Surrogate-model predictions

According to ML-predicted HSE06 hybrid DFT, a defect pair of substitutional strontium on the zirconium site and substitutional indium on the zirconium site in monoclinic zirconia has an association energy for Fermi level at the host's own trapped hole's level (energy cost of separating the pair) of 0.26 eV.

According to ML-estimated HSE06 hybrid DFT, a defect pair of substitutional tin on the aluminum site and substitutional gallium on the aluminum site in theta-alumina has an association energy for neutral defects (energy cost of separating the pair) of -0.01 eV.

At the ML-estimated HSE06 hybrid DFT level, a defect pair of substitutional tungsten on the lanthanum site and substitutional germanium on the lanthanum site in hexagonal lanthanum oxide shows an association energy for (Ge_La-W_La)•••• formed from Ge_La• + W_La••• (energy cost of separating the pair) of 0.44 eV.

At the estimated HSE06 hybrid DFT level, a defect pair of a vacant gallium site and substitutional sulfur on the nitrogen site in GaN (gallium nitride) shows an association energy for (S_N-Va_Ga)′ formed from S_N• + Va_Ga′′ (energy cost of separating the pair) of 2.58 eV.

According to ML-predicted HSE06 hybrid DFT, C on Ge's site next to Ti on Ge's site in diamond-cubic Ge (Fd-3m) has an association energy for (C_Ge-Ti_Ge)× formed from C_Ge× + Ti_Ge× (energy cost of separating the pair) of 0.35 eV.

At the ML-estimated HSE06 hybrid DFT level, Ba on Zn's site next to Na on Zn's site in wurtzite ZnO (P63mc) shows an association energy for (Ba_Zn-Na_Zn)× formed from Ba_Zn× + Na_Zn′ + h⁺ (energy cost of separating the pair) of 0.35 eV.

According to estimated HSE06 hybrid DFT, a defect pair of a lithium interstitial and substitutional arsenic in cubic diamond (carbon) has an association energy for (As_C-Li_i)•• formed from As_C• + Li_i• (energy cost of separating the pair) of -1 eV.

According to ML-predicted HSE06 hybrid DFT, a defect pair of substitutional rhenium on the hafnium site and substitutional indium on the hafnium site in m-hafnium oxide has an association energy for neutral defects (energy cost of separating the pair) of 3.44 eV.

According to estimated HSE06 hybrid DFT, a defect pair of substitutional silicon on the cerium site and substitutional scandium on the cerium site in ceria (CeO2) (Fm-3m) has an association energy for (Sc_Ce-Si_Ce)× formed from Sc_Ce′ + Si_Ce• (energy cost of separating the pair) of 0.53 eV.

According to estimated HSE06 hybrid DFT, a defect pair of substitutional scandium on the silicon site and substitutional gallium on the silicon site in low quartz (silica) has an association energy for (Ga_Si-Sc_Si)′′ formed from Ga_Si′ + Sc_Si′ (energy cost of separating the pair) of -1.21 eV.

At the ML-HSE06 hybrid DFT level, a defect pair of substitutional sulfur on the nitrogen site and substitutional aluminum on the boron site in hexagonal boron nitride shows an association energy for (Al_B-S_N)′ formed from Al_B′ + S_N× (energy cost of separating the pair) of 2.72 eV.

According to estimated HSE06 hybrid DFT, a defect pair of substitutional niobium on the aluminum site and substitutional magnesium on the aluminum site in AlN (aluminum nitride) has an association energy for (Mg_Al-Nb_Al)× formed from Mg_Al′ + Nb_Al• (energy cost of separating the pair) of 0.66 eV.

According to ML-predicted HSE06 hybrid DFT, a defect pair of substitutional zirconium on the germanium site and substitutional carbon on the silicon site in zinc blende SiGe (an ordered alloy) has an association energy for neutral defects (energy cost of separating the pair) of 0.57 eV.

According to ML-HSE06 hybrid DFT, Ga on C's site next to In on C's site in 4H-SiC (P63mc) has an association energy for (Ga_C-In_C)× formed from Ga_C× + In_C× (energy cost of separating the pair) of 1 eV.

According to ML-estimated HSE06 hybrid DFT, Li on Ca's site next to Mg on Ca's site in CaF2 (Fm-3m) has an association energy for (Li_Ca-Mg_Ca)′ formed from Li_Ca′ + Mg_Ca× (energy cost of separating the pair) of 0.17 eV.

According to estimated HSE06 hybrid DFT, a defect pair of substitutional tellurium on the selenium site and substitutional silicon on the tungsten site in 2H-tungsten diselenide (P63/mmc) has an association energy for neutral defects (energy cost of separating the pair) of 0.04 eV.

At the ML-HSE06 hybrid DFT level, La on Zr's site next to Sb on Hf's site in HfZrO4 (Pc) (an ordered alloy) shows an association energy for (La_Zr-Sb_Hf)•• formed from La_Zr• + Sb_Hf• (energy cost of separating the pair) of 0.09 eV.

At the estimated HSE06 hybrid DFT level, Mg on Sn's site next to Re on Sn's site in rutile SnO2 (P42/mnm) shows an association energy for (Mg_Sn-Re_Sn)•• formed from Mg_Sn′ + Re_Sn••• (energy cost of separating the pair) of 1.81 eV.

At the estimated HSE06 hybrid DFT level, a defect pair of substitutional gallium on the indium site and substitutional beryllium on the indium site in cubic indium oxide shows an association energy for n-type limit, EF = Ec (energy cost of separating the pair) of -0.01 eV.

According to ML-HSE06 hybrid DFT, a defect pair of a hydrogen interstitial and substitutional phosphorus on the oxygen site in β-gallium oxide has an association energy for EF = Ev + Eg/2 (energy cost of separating the pair) of -0.04 eV.

At the estimated HSE06 hybrid DFT level, a defect pair of substitutional palladium and substitutional phosphorus in Si (silicon) shows an association energy for (P_Si-Pd_Si)• formed from P_Si• + Pd_Si× (energy cost of separating the pair) of 0.54 eV.

At the ML-HSE06 hybrid DFT level, a defect pair of a potassium interstitial and substitutional chlorine on the nitrogen site in sinoite (disilicon dinitride oxide) shows an association energy for EF = Ev + Eg/2 (energy cost of separating the pair) of -0.19 eV.

At the ML-estimated HSE06 hybrid DFT level, a defect pair of substitutional strontium on the indium site and substitutional cadmium on the indium site in InGaZnO4 (IGZO) (P2/m) (an ordered alloy) shows an association energy for neutral defects (energy cost of separating the pair) of 0.33 eV.

According to ML-predicted HSE06 hybrid DFT, a defect pair of a nickel interstitial and a hydrogen interstitial in sphalerite (zinc sulfide) has an association energy for (H_i-Ni_i)′ formed from H_i′ + Ni_i× (energy cost of separating the pair) of 0.47 eV.